Surrogate-model predictions for known or invented materials.

crystal, symmetry, method, result
MgB₂O₄, "Fd3̄m, #227", ML-r2SCAN + SOC, CB spin-splitting coefficient α 0.000 eV Å
BaSrPdSi3, Fmmm, ML-r²SCAN, absorption cross section per unit volume of a small sphere in water from 700 to 1350 nm 9 μm²/μm³
NbCu₆Ge, "Pmm2, #25", ML-r²SCAN, elastic stiffness C12 110 GPa
Bi₃Zr₂Hf, "Cmcm, #63", ML-r2SCAN+rVV10, SOC-corrected formation energy -0.4 eV per atom
Al₃BeIr₄, "P4/mmm, #123", ML-r²SCAN, elastic stiffness C11 455 GPa
HfMnMg2, Pmm2, ML-r²SCAN, density of states at the Fermi level 0.56 per eV per atom
ScSnSi2Se6, C2, ML-HSE06, predicted direct band gap 1.5 eV
Sb₂Na₂Se₃, "C2/m, #12", ML-HSE06, predicted direct band gap 1.1 eV